K4RbBF9 (space group C2/c) by ML-r²SCAN -> predicted smallest direct band-gap energy Eg,dir 0.7 eV
Ca3MgCdO5 (space group P1) by ML-r²SCAN -> maximum clamped-film piezoelectric constant e31,f 0.7 C/m²